Surrogate-model predictions (not calculations)

ML-HSE gives the (011) face of TaFe$_2$Ca$_2$N$_5$ (P2$_1$/c) (from the bulk band edges) an ionisation energy of 4.15 eV.

ML-r²SCAN gives La$_{27}$Ta$_{12.7}$O$_{36.8}$N$_{23.5}$ glass (remark: a learned potential made the glass) a low-frequency dielectric constant of 25.3.

ML-r2SCAN+rVV10 gives the (001) face of fcc In a workfunction of 4.05 eV.

ML-r2SCAN+rVV10 on a learned potential's paths predicts that tellurium vacancy hopping in As$_2$Te$_3$ (I2$_1$3) (ion charge: 3, path: the easiest) has a diffusion barrier of 0.59 eV.

ML-r2SCAN+rVV10 predicts that monolayer BiOCl in contact with NiSi$_2$(110) has a W$_{ad}$ (unrelaxed) of 0.27 J/m^2.

ML-r2SCAN+rVV10 with HSE06 band edges gives I4/m Ti5Se4(110) on P21/c ZrO2(11-1), fit 2 (remark: this method failed a lab check) an n-type Schottky barrier of 0.82 eV.

ML-r²SCAN gives Pt3Mn on amorphous Al2O3 (remark: a learned potential made the glass) a W$_{sep}$ (unrelaxed) of 1.39 J/m^2.

ML-HSE gives fluorine on the sulfur site in Sb$_2$AsS$_2$ (C2/m) (remark: further charges may be stable) a (0/+) charge transition level above the VBM of 0.64 eV.

ML-HSE gives MoFeSr$_2$O$_6$ (Ccc2) an ε$_{inf}$ of 5.73.

ML-RPBE predicts that the (112) face of Si$_6$AlSn (P4/mmm) has a RPBE adsorption energy of H of -0.51 eV.

ML-r2SCAN with HSE06 band edges gives the Ta$_2$Se/Si(001) interface (remark: this method failed a lab check) an n-type Schottky barrier of 0.41 eV.

ML-r²SCAN gives YInTe2 (R3m) (remark: without LO-TO splitting) a highest phonon wavenumber at q = 0 (without LO–TO splitting) of 175 1/cm.